Estimated by a model fitted to DFT

film of rhombohedral Ni$_3$C(10$\bar{1}$4) on hexagonal BaAgP(10$\bar{1}$0)
functional: ML-estimated r2SCAN+rVV10
remark: this method failed a lab check: work of separation
work of separation per unit area: 1.93 J/m2

film of cubic Ag(110) on hexagonal V$_2$AlC(0001)
functional: ML-estimated r2SCAN+rVV10
work of separation per unit area: 2.84 J/m2

film of orthorhombic Ru$_5$Si$_3$(110) on cubic RuAl(111)
functional: ML-estimated r2SCAN+rVV10
work of separation per unit area: 4.82 J/m2

TiN(001)/B-terminated aluminium diboride-type MgB$_2$(10$\bar{1}$4)
functional: ML-estimated r2SCAN+rVV10
remark: this method has passed no lab check, and failed one on pairs that react
interface separation energy: 1.08 J/m2

Ce(001)/FeB-type HfSi(111)
functional: ML-estimated r2SCAN+rVV10
remark: this method has passed no lab check, and failed one on pairs that react
interface separation energy: 2.68 J/m2

film of cubic InAs(111)A on rhombohedral TlBiS$_2$(0001)
functional: ML-estimated r2SCAN+rVV10
work of separation per unit area: 0.29 J/m2

film of trigonal Ba$_5$Nb$_4$O$_{15}$(0001) on hexagonal Al$_5$C$_3$N(0001)
functional: ML-estimated r2SCAN+rVV10
work of separation per unit area: 0.75 J/m2

film of hexagonal ScTe(10$\bar{1}$0) on orthorhombic RuB$_2$(100)
functional: ML-estimated r2SCAN+rVV10
work of separation per unit area: 1.15 J/m2